These calculated values have been blurred a little, so none is exact.

Approximate r²SCAN predicts the 3D migration barrier for Sb migration by the interstitial mechanism in ZnS (F-43m, zinc-blende, charge +1) to be 0.4 eV.
The approximate r²SCAN result for the migration energy (E_m) parallel to [0 1 0] of P interstitial migration in Al2O3 (alumina) (C2/m, θ-phase, charge state +5) (remark: r2SCAN's barrier changed by +0.41 eV from the smaller supercell to the larger, so it may not be converged in the cell's size; In r2SCAN a form with the displaced host atom further from the guest, or the host further rearranged, lies up to 0.6 eV below the lowest compact form) is about 2.8 eV.
Applied to H interstitial migration in Nb (niobium), approximate r²SCAN gives the 3D migration barrier as 0.2 eV.
Density functional theory with approximate HSE puts the migration barrier in the (0 0 1) plane for N interstitial migration in SiC (silicon carbide) (P63mc, 4H, charge state -1) at 2.36 eV.
For Sn interstitial migration in LiTaO3 (lithium tantalate) (R3c, rhombohedral, charge state +4) (remark: In r2SCAN the search met a form with two or more host atoms on other elements' sites, 2.0 eV under the path's top), the 3D migration barrier at the approximate HSE level of theory is 4.27 eV.
Entry for K interstitial migration in BN (boron nitride) (F-43m, zinc-blende, charge state +1): approximate r²SCAN 3D migration barrier = about 1.78 eV.
Entry for diffusion of N-site F via N vacancies in GaN (gallium nitride) (charge state +3) (remark: The guest and the vacancy have formal charges of one sign, so they may repel, and be kept together only by the definition): approximate HSE migration barrier in the (0 0 1) plane = about 3.39 eV.
If you need the 3D migration barrier for diffusion of O-site F via O vacancies in ZrSiO4 (zirconium silicate) (I41/amd, zircon-type, charge state +3) (remark: The r2SCAN search in 324 sites also met a path whose top is at only about 2.3 eV), approximate HSE gives about 3.31 eV.
For the migration energy (E_m) parallel to [0 0 1] of Ge interstitial migration in SiO2 (silica) (P3221, α-quartz, charge state +2), approximate r²SCAN yields about 0.13 eV.
